Machine-learning estimates, not calculations

Q: What does surrogate HSE06 give for a pair made of a S-on-O substitution and interstitial vanadium in alpha-quartz SiO₂ (remark: shallow levels aren't counted)?
A: The transition level above valence band (+2/+1) is 3.15 eV.

Task: estimate the ML-estimated HSE06 result for K on Be's site next to interstitial F in wurtzite BeO in P63mc (remark: shallow levels aren't counted).
Answer: transition level above valence band (0/-1) 2.59 eV

Q: What does ML-HSE06 give for a pair made of a Nb-on-Ge substitution and interstitial Ni in zincblende SiGe in F4̄3m (alloy in an ordered configuration) (remark: shallow levels aren't counted)?
A: The transition level above valence band (0/-1) is 1.07 eV.

Q: What does ML-predicted HSE06 give for a pair made of a Mo-on-Al substitution and a Sc-on-Al substitution in wurtzite AlN in P6₃mc (remark: shallow levels aren't counted)?
A: The transition level above valence band (0/-1) is 4.51 eV.

Task: estimate the ML-predicted HSE06 result for As on Ga's site next to interstitial Na in zinc-blende GaAs in F-43m (remark: shallow levels aren't counted).
Answer: transition level above valence band (+1/-1) 1.32 eV

Q: What does surrogate HSE06 give for a pair made of a Ca-on-In substitution and an In vacancy in bixbyite In₂O₃ (remark: shallow levels aren't counted)?
A: The transition level above valence band (-1/-4) is 2.59 eV.

Task: estimate the surrogate HSE06 result for a pair made of interstitial Co and interstitial F in zincblende AlAs in F4̄3m (remark: shallow levels aren't counted).
Answer: transition level above valence band (+2/0) 0.19 eV

Q: What does surrogate HSE06 give for a pair made of substitutional Br and substitutional Mg in diamond-cubic Ge in Fd3̄m (remark: shallow levels aren't counted)?
A: The transition level above valence band (0/-1) is 0.64 eV.

Q: What does surrogate HSE06 give for a pair made of a Hf-on-Ga substitution and a W-on-Ga substitution in wurtzite GaN in P6₃mc (remark: shallow levels aren't counted)?
A: The transition level above valence band (+2/+1) is 2.42 eV.

Task: estimate the surrogate HSE06 result for a pair made of an As-on-Hf substitution and a W-on-Hf substitution in polar orthorhombic HfO₂ in Pca2₁ (remark: shallow levels aren't counted).
Answer: transition level above valence band (-3/-4) 5.21 eV

Task: estimate the estimated HSE06 result for Mn on Si's site next to interstitial O in beta-Si3N4 in P63/m (remark: shallow levels aren't counted).
Answer: transition level above valence band (-2/-3) 3.47 eV

Q: What does ML-estimated HSE06 give for Al on La's site next to interstitial Li in hexagonal La2O3 in P-3m1 (remark: shallow levels aren't counted)?
A: The transition level above valence band (0/-1) is 5.01 eV.